Estimated by a model fitted to DFT

rutile tin dioxide, calcium–molybdenum defect pair (Ca_Sn–Mo_Sn) / estimated HSE06 / complex binding energy (isolated defects minus complex) for Fermi energy at the conduction band edge 1.22 eV
diamond-cubic Ge (Fd-3m), vacancy of Ge next to interstitial C / estimated HSE06 / complex binding energy (isolated defects minus complex) for neutral defects 2.72 eV